At the ML-r²SCAN+rVV10 level, Ba8Rh2N (C2/m) shows an estimated band gap of 0.00 eV.
At the ML-r²SCAN+rVV10 level, Al7In9As16 (P2) shows an estimated band gap of 1.04 eV.
According to ML-r²SCAN+rVV10, TcOBr2 (Pmmn) has an estimated band gap of 0.34 eV.
According to ML-r²SCAN+rVV10, Zn2PtTe6 (P-31m) has an estimated band gap of 0.00 eV.
At the ML-r²SCAN+rVV10 level, Lu2Nb4CdSe3S8 (Cm) shows an estimated band gap of 0.00 eV.
According to ML-DFT-r2SCAN, Lu2Co7 (R-3m) has an estimated band gap of 0.00 eV.
According to ML-r²SCAN+rVV10, BaSc2Hf4Se12 (P-31m) has an estimated band gap of 1.37 eV.
At the ML-DFT-PBEsol level, Ba2Ni3 (P-3m1) shows an estimated band gap of 0.00 eV.
According to ML-DFT-r2SCAN, Fe4Ni18SnAs (R-3m) has an estimated band gap of 0.00 eV.
According to ML-DFT-r2SCAN, RbNa3Li12Si4O16 (I4/m) has an estimated band gap of 5.68 eV.
At the ML-r²SCAN+rVV10 level, C5H5CoN2S2 (P21/c) shows an estimated band gap of 1.46 eV.
At the ML-r²SCAN+rVV10 level, SbSCl3 (P213) shows an estimated band gap of 2.91 eV.